# Output of a DFT surrogate

[ML-r2SCAN+rVV10] (102)-oriented Hg2TeS surface in I-42d, tetragonal: surface energy = 0.3 J/m²
[ML-r²SCAN] (11-20)-oriented Tm6C2O2N surface in P-3m1, trigonal: surface energy = 1.4 J/m²
[ML-r2SCAN+rVV10] Nb8Rh in R-3, (0001) surface: surface energy = 2.8 J/m²
[ML-r²SCAN] HfIn7 in P-6m2, (10-11) surface: surface energy = 0.5 J/m²
[ML-r²SCAN] Al3Tc in P4/mmm, (102) surface: surface energy = 1.6 J/m²
[ML-r²SCAN] (110)-oriented SrY2Ge4O12 surface in P4/nbm, tetragonal: surface energy = 1.3 J/m²
[ML-r²SCAN] (110)-oriented MgAl3Si3Sn4As5 surface in I212121, orthorhombic: surface energy = 0.8 J/m²
[ML-r²SCAN] (111)-oriented CaRuBi2 surface in P4/nmm, tetragonal: surface energy = 0.6 J/m²